Surrogate-model predictions

crystal; method; remark; work of separation W_sep [J m⁻²]
Pm-3m BaMoO3(110) on P-4m2 InGaP2(100) [zincblende (110)]; ML-r²SCAN+rVV10; this method failed a lab check: work of separation; 1.31
cubic LaSn₃(110) grown on cubic ZrN(100); ML-r²SCAN+rVV10; -; 1.45
Na(110) on AlF3(11−20) (rhombohedral trifluoride structure); ML-r²SCAN+rVV10; this method failed a lab check: a work of adhesion's change between two substrates; 0.58
P-3m1 Ti2O(01-11) on P63/mmc AuSn(10-10); ML-r²SCAN+rVV10; -; 2.24
P6/mmm MgB2(10-10) on Im-3m Na(110); ML-r²SCAN+rVV10; -; 1.47
P4/mbm V3B2(100) on Imm2 Cu2SnTe3(010); ML-r²SCAN+rVV10; -; 2.41
orthorhombic W₂C(101) grown on α-Ga(111); ML-r²SCAN+rVV10; -; 3.59
TaN(112̄0) [P6̄m2] grown on hexagonal perovskite Ba₅Ta₄O₁₅(0001); ML-r²SCAN+rVV10; this method failed a lab check: work of separation; 2.03
I4/mmm MoSi2(001) on Fm-3m MgO(100); ML-r²SCAN+rVV10; this method failed a lab check: work of separation; 0.81
I4/mcm W2B(001) on Im-3m Mo(111); ML-r²SCAN+rVV10; -; 5.47
tetragonal TaP(001) grown on orthorhombic YSi(010); ML-r²SCAN+rVV10; -; 2.83
monoclinic Ga₂Se₃(010) grown on monoclinic Cu₂GeSe₃(010); ML-r²SCAN+rVV10; -; 1.03
cubic NbO(100) grown on trigonal BiPO₄(101̄0); ML-r²SCAN+rVV10; this method failed a lab check: work of separation; 2.05
P6/mmm YGa2(10-11) on Cmcm ScSi(010); ML-r²SCAN+rVV10; -; 1.84
P63/mmc K3P(10-10) on Pnma LaRhO3(110); ML-r²SCAN+rVV10; -; 1.36
antiperovskite K₃AuO(110) grown on tetragonal Ba₃SiO₅(112); ML-r²SCAN+rVV10; -; 1.24
C2/m Ni3Sn4(100) on P-6m2 TaN(11-20); ML-r²SCAN+rVV10; -; 3.71
cubic YNiBi(110) grown on tetragonal HgCdTe₂(112) [zincblende (110)]; ML-r²SCAN+rVV10; -; 1.53
L12 NbRh₃(110) grown on rhombohedral CuAlO₂(011̄2); ML-r²SCAN+rVV10; this method failed a lab check: work of separation; 1.59
orthorhombic YF₃(111) grown on orthorhombic P(010); ML-r²SCAN+rVV10; -; 0.29
orthorhombic Bi₂S₃(100) grown on rhombohedral TiNb₃O₆(101̄1); ML-r²SCAN+rVV10; -; 0.49
Fd-3m Ge(100) on F-43m ZnSe(100); ML-r²SCAN+rVV10; -; 1.24
orthorhombic K₂PtS₂(001) grown on cubic GeTe(111); ML-r²SCAN+rVV10; -; 0.33
tetragonal Zr₂Si(211) grown on hexagonal Tm(101̄0); ML-r²SCAN+rVV10; -; 2.75